Estimates for ideal, clean interfaces

R-3m Y2C(0001) on P63/mmc La(0001) was studied in ML-predicted r2SCAN+rVV10, where its work of separation equals 1.78 J m⁻². Within ML-predicted r2SCAN+rVV10, Fm-3m Ca(100) on Pm-3m FeNi3(100) is found to have a work of separation of 2.48 J m⁻². I4/mcm CuAl2(211) on P-6m2 MoC(11-20) was studied in ML-predicted r2SCAN+rVV10, where its work of separation equals 3.46 J m⁻². I41/amd WB(001) on P63/mmc VP(10-10) was studied in ML-predicted r2SCAN+rVV10, where its work of separation equals 3.87 J m⁻². Ni (100)/CaCd$_2$Sb$_2$ (10-11) was studied in ML-predicted r2SCAN+rVV10 (remark: this method failed a lab check: work of separation), where its work of separation equals 2.16 J m⁻². Pb (111) on a MgSiN$_2$ (100) substrate was studied in ML-predicted r2SCAN+rVV10 (remark: this method failed its lab check), where its work of separation equals 0.97 J m⁻². RuAl (110)/LiC (011) was studied in ML-predicted r2SCAN+rVV10 (remark: this method failed a lab check: work of separation), where its work of separation equals 2.27 J m⁻². P63/mmc Ti3Al(10-10) on Pnma PdSi(011) was studied in ML-predicted r2SCAN+rVV10, where its work of separation equals 3.43 J m⁻². BaNbO$_3$ (100)/Hf$_3$Te$_2$ (001) was studied in ML-predicted r2SCAN+rVV10, where its work of separation equals 0.85 J m⁻². LiPd (0001)/Ca$_2$Ga$_2$O$_5$ (010) was studied in ML-predicted r2SCAN+rVV10 (remark: this method failed a lab check: work of separation), where its work of separation equals 2.41 J m⁻². Within ML-predicted r2SCAN+rVV10, P-6m2 NbN(10-11) on Fm-3m Au(100) is found to have a work of separation of 3.38 J m⁻². Within ML-predicted r2SCAN+rVV10, Nb$_2$Se (100)/VIr$_3$ (111) is found to have a work of separation of 3.16 J m⁻². Within ML-predicted r2SCAN+rVV10, P6/mmm NdGa2(10-11) on I41/amd Mg2NF(101) (remark: this method failed a lab check: work of separation) is found to have a work of separation of 1.63 J m⁻². B (10-11)/AlTaO$_4$ (010) was studied in ML-predicted r2SCAN+rVV10, where its work of separation equals 2.25 J m⁻². Within ML-predicted r2SCAN+rVV10, I-42d ZnGeP2(110) on Immm CsS(101) is found to have a work of separation of 0.54 J m⁻². NiGe (101)/As (0001) was studied in ML-predicted r2SCAN+rVV10, where its work of separation equals 1.19 J m⁻². Within ML-predicted r2SCAN+rVV10, Hf (0001) on a BaF$_2$ (110) substrate (remark: this method failed a lab check: a work of adhesion's change between two substrates) is found to have a work of separation of 0.82 J m⁻². Fd-3m Pd13Te3(100) on F-43m CdTe(100) was studied in ML-predicted r2SCAN+rVV10 (remark: this method failed a lab check: work of separation), where its work of separation equals 1.65 J m⁻². Mo (110)/Pt$_2$Ge (10-10) was studied in ML-predicted r2SCAN+rVV10, where its work of separation equals 4.35 J m⁻². Within ML-predicted r2SCAN+rVV10, Ni$_3$S$_2$ (21-31)/Cr (100) is found to have a work of separation of 3.09 J m⁻². Sc$_2$C (01-11)/NdSb (100) was studied in ML-predicted r2SCAN+rVV10, where its work of separation equals 1.36 J m⁻². Pm-3m LaPd3(110) on Fm-3m LiBr(100) was studied in ML-predicted r2SCAN+rVV10 (remark: this method failed a lab check: work of separation), where its work of separation equals 0.65 J m⁻². TaIr$_3$ (100)/tetragonal YSi$_2$ (103) was studied in ML-predicted r2SCAN+rVV10, where its work of separation equals 5.47 J m⁻². Fd-3m Ge(100) on Fm-3m HgF2(110) was studied in ML-predicted r2SCAN+rVV10, where its work of separation equals 1.93 J m⁻². Zr$_5$Al$_3$C (0001)/RbErS$_2$ (0001) was studied in ML-predicted r2SCAN+rVV10 (remark: this method failed a lab check: work of separation), where its work of separation equals 0.9 J m⁻². Within ML-predicted r2SCAN+rVV10, Pm-3n Mo3Ga(111) on Pnma Pt2Ge3(100) is found to have a work of separation of 4.16 J m⁻². Within ML-predicted r2SCAN+rVV10, zinc-blende BN (111)B/B$_6$P (01-12) is found to have a work of separation of 2.43 J m⁻². LuRh$_2$ (110)/A15 W (100) was studied in ML-predicted r2SCAN+rVV10, where its work of separation equals 5.15 J m⁻². P3̄m1 HfTe₂(0001) deposited on R3̄m LiCoO₂(101̄4) was studied in ML-predicted r2SCAN+rVV10 (remark: this method failed a lab check: work of separation), where its work of separation equals 0.43 J m⁻². ThRh$_3$ (111)/ThN (111) was studied in ML-predicted r2SCAN+rVV10, where its work of separation equals 3.9 J m⁻². CoAl(110) on Ta2Si(112) (CuAl2 structure) was studied in ML-predicted r2SCAN+rVV10 (remark: this method has passed no lab check, and failed one on pairs that react), where its work of separation equals 3.78 J m⁻². Mo$_3$Ge (111)/K$_2$S (111) was studied in ML-predicted r2SCAN+rVV10 (remark: this method failed a lab check: work of separation), where its work of separation equals 0.71 J m⁻².